ML estimates (not calculations):

Formula & Symmetry & Method & Predicted band gap [eV] \\
\hline
AgNiInF$_6$ & P$\bar{3}$1c & ML-DFT-HSE06 & 3.58 \\
orthorhombic BaCu$_2$Se$_2$ & - & ML-DD-r2SCANH with spin-orbit coupling & 1.63 \\
CsMoCl7 & Pa-3 & ML-DFT-HSE06 & 1.86 \\
SrAl$_4$Sb$_2$O$_{12}$ & I4/m & ML-DFT-HSE06 & 5.36 \\
TaNb3P6 & P6322 & ML-DFT-HSE06 & 0.00 \\
Na$_4$Si$_3$Hg$_6$Te$_3$O$_{20}$ & Pbam & ML-evGW0 & 3.84 \\
Cs$_3$TeO$_3$F$_3$ & R3 & ML-DFT-HSE06 & 4.79 \\
HfTa$_3$N$_5$ & Cm & ML-DFT-HSE06 & 0.00 \\
Cs$_5$Hf$_2$Te$_{14}$Pt$_6$Rh & P$\bar{1}$ & ML-DFT-HSE06 & 1.20 \\
C$_9$H$_8$F$_7$NSi & P$\bar{1}$ & ML-GW (G0W0@r2SCAN) & 6.15 \\
Cu$_2$AuTaTe$_4$ & Pma2 & ML-DFT-HSE06 & 1.46 \\
GeSi$_2$As & C2 & ML-G0W0 with spin-orbit coupling & 1.23 \\